Estimates for ideal, clean interfaces

{"compound": "cubic YIr2(110) deposited on cubic GaP(110)", "method": "ML-estimated r²SCAN+rVV10", "remark": "this method failed a lab check: work of separation", "work per unit area to separate the interface into two free surfaces [J m⁻²]": 3}
{"compound": "Fm-3m TbTe(100) on Fm-3m RbBr(100)", "method": "ML-estimated r²SCAN+rVV10", "remark": "this method failed a lab check: work of separation", "work per unit area to separate the interface into two free surfaces [J m⁻²]": 0.3}
{"compound": "trigonal MgO2H2(0001) deposited on trigonal CaMg2Sb2(0001)", "method": "ML-estimated r²SCAN+rVV10", "work per unit area to separate the interface into two free surfaces [J m⁻²]": 0.6}
{"compound": "Fe(110)/NiGe(111) (MnP type) stack", "method": "ML-estimated r²SCAN+rVV10", "remark": "this method has passed no lab check, and failed one on pairs that react", "reversible work per unit area to separate the interface into two free surfaces [J m⁻²]": 3.4}
{"compound": "orthorhombic Pd2B(010) deposited on trigonal MgBe2N2(10-11)", "method": "ML-estimated r²SCAN+rVV10", "remark": "this method failed a lab check: work of separation", "work per unit area to separate the interface into two free surfaces [J m⁻²]": 1}
{"compound": "tetragonal YB4(100) deposited on cubic NdSe(100)", "method": "ML-estimated r²SCAN+rVV10", "work per unit area to separate the interface into two free surfaces [J m⁻²]": 1.7}
{"compound": "trigonal La2O3(01-11) deposited on trigonal La2O2S(0001)", "method": "ML-estimated r²SCAN+rVV10", "work per unit area to separate the interface into two free surfaces [J m⁻²]": 1.5}
{"compound": "Sc(0001)/ZrSiO4(101) (zircon type) stack", "method": "ML-estimated r²SCAN+rVV10", "remark": "this method failed a lab check: a work of adhesion's change between two substrates", "reversible work per unit area to separate the interface into two free surfaces [J m⁻²]": 2.2}